{"compound": "ZrSi2 on a c-BN(001) substrate", "method": "ML-r2SCAN with HSE06 band edges", "remark": "this method failed a lab check", "n-type SBH [eV]": 3.22}
{"compound": "CuS2 on an In2AsP(110) substrate", "method": "ML-r2SCAN with HSE06 band edges", "remark": "this method failed a lab check", "n-type SBH [eV]": -0.11}
{"compound": "Er2Pt on a ZnTe(001) substrate", "method": "ML-r2SCAN with HSE06 band edges", "remark": "this method failed a lab check; 4f levels left out", "n-type SBH [eV]": 0.74}
{"compound": "TiGa3 on an InAlAs2(001) substrate", "method": "ML-r2SCAN with HSE06 band edges", "remark": "this method failed a lab check", "n-type SBH [eV]": 0.51}
{"compound": "Nb3Se4 on a Si(001) substrate, with Sb segregation", "method": "ML-r2SCAN with HSE06 band edges", "remark": "this method failed a lab check", "n-type SBH [eV]": 0.36}
{"compound": "CuAl on AlN(000-1)", "method": "ML-r2SCAN with HSE06 band edges", "remark": "this method failed a lab check", "n-type SBH [eV]": 2.42}
{"compound": "YPt2 on a ZnTe(001) substrate", "method": "ML-r2SCAN with HSE06 band edges", "remark": "this method failed a lab check", "n-type SBH [eV]": 0.92}
{"compound": "Ta2Ni on an InP(001) substrate", "method": "ML-r2SCAN with HSE06 band edges", "remark": "this method failed a lab check", "n-type SBH [eV]": 0.42}
{"compound": "VIr3 on a N-terminated diamond(001) substrate", "method": "ML-r2SCAN with HSE06 band edges", "remark": "this method failed a lab check", "n-type SBH [eV]": 3.28}
{"compound": "VB on a Si(001) substrate", "method": "ML-r2SCAN with HSE06 band edges", "remark": "this method failed a lab check", "n-type SBH [eV]": 0.51}
{"compound": "ScSn2 on a CdSe(10-10) substrate", "method": "ML-r2SCAN with HSE06 band edges", "remark": "this method failed a lab check", "n-type SBH [eV]": -0.39}
{"compound": "AuGa2 on a GaN(10-10) substrate", "method": "ML-r2SCAN with HSE06 band edges", "remark": "this method failed a lab check", "n-type SBH [eV]": 1.01}
{"compound": "LaPt2 on a c-BN(001) substrate", "method": "ML-r2SCAN with HSE06 band edges", "remark": "this method failed a lab check", "n-type SBH [eV]": 3.95}
{"compound": "Nb3Ga2 on Si(001), with segregated Te", "method": "ML-r2SCAN with HSE06 band edges", "remark": "this method failed a lab check", "n-type SBH [eV]": 0.30}
{"compound": "CaAu5 on an AlGaN2(0001) substrate", "method": "ML-r2SCAN with HSE06 band edges", "remark": "this method failed a lab check", "n-type SBH [eV]": 1.77}
{"compound": "YCo2 on Si(001)", "method": "ML-r2SCAN with HSE06 band edges", "remark": "this method failed a lab check", "n-type SBH [eV]": 0.30}
{"compound": "ZrZn2 on Ge(111)", "method": "ML-r2SCAN with HSE06 band edges", "remark": "this method failed a lab check", "n-type SBH [eV]": 0.45}
{"compound": "TaMoN on a ZnO(0001) substrate", "method": "ML-r2SCAN with HSE06 band edges", "remark": "this method failed a lab check", "n-type SBH [eV]": -0.62}
{"compound": "Ca5Si3 on a 3C-SiC(110) substrate", "method": "ML-r2SCAN with HSE06 band edges", "remark": "this method failed a lab check", "n-type SBH [eV]": 0.61}
{"compound": "Hf2Au on a Ge(001) substrate", "method": "ML-r2SCAN with HSE06 band edges", "remark": "this method failed a lab check", "n-type SBH [eV]": 0.41}
{"compound": "TaPd3 on an AlSb(001) substrate", "method": "ML-r2SCAN with HSE06 band edges", "remark": "this method failed a lab check", "n-type SBH [eV]": 1.01}
{"compound": "Ca2In on a Ga2AsP(110) substrate", "method": "ML-r2SCAN with HSE06 band edges", "remark": "this method failed a lab check", "n-type SBH [eV]": 0.98}
{"compound": "W2B on Ge(001)", "method": "ML-r2SCAN with HSE06 band edges", "remark": "this method failed a lab check", "n-type SBH [eV]": 0.56}
{"compound": "TaAl3 on SiGe(110)", "method": "ML-r2SCAN with HSE06 band edges", "remark": "this method failed a lab check", "n-type SBH [eV]": 0.61}
{"compound": "CuAl2 on a diamond(111) substrate", "method": "ML-r2SCAN with HSE06 band edges", "remark": "this method failed a lab check", "n-type SBH [eV]": 4.44}
{"compound": "CoSi on a ZnO(0001) substrate", "method": "ML-r2SCAN with HSE06 band edges", "remark": "this method failed a lab check", "n-type SBH [eV]": -0.65}
{"compound": "Ta3Au on a Ge(001) substrate", "method": "ML-r2SCAN with HSE06 band edges", "remark": "this method failed a lab check", "n-type SBH [eV]": 0.52}
{"compound": "Li on a ZnO(0001) substrate", "method": "ML-r2SCAN with HSE06 band edges", "remark": "this method failed a lab check", "n-type SBH [eV]": -0.42}
{"compound": "HfSn on an InAlP2(110) substrate", "method": "ML-r2SCAN with HSE06 band edges", "remark": "this method failed a lab check", "n-type SBH [eV]": 0.94}
{"compound": "YSb on a Ge(001) substrate", "method": "ML-r2SCAN with HSE06 band edges", "remark": "this method failed a lab check", "n-type SBH [eV]": 0.35}
{"compound": "Nb3Ga2 on a GaN(0001) substrate", "method": "ML-r2SCAN with HSE06 band edges", "remark": "this method failed a lab check", "n-type SBH [eV]": 0.83}
{"compound": "Co2Si on Si(001), with segregated W", "method": "ML-r2SCAN with HSE06 band edges", "remark": "this method failed a lab check", "n-type SBH [eV]": 0.58}